amorphous hafnium silicate with a LaPt overlayer / ML-r2SCAN (remark: a learned potential made the glass) / work of separation with slabs frozen at the interface geometry 1.97 J/m2